Surrogate-model predictions

Q: What does ML-estimated r²SCAN+rVV10 give for Y₂BiO₂(001) on top of MoO₃(100) (remark: this method failed a lab check: work of separation)?
A: The ideal work of separation (W_sep) is 3.39 J m-2.

Q: What does ML-estimated r²SCAN+rVV10 give for I41/amd Sn(110) on Pnma LaAsTe(100) (remark: this method failed a lab check: work of separation)?
A: The ideal work of separation (W_sep) is 1.06 J m-2.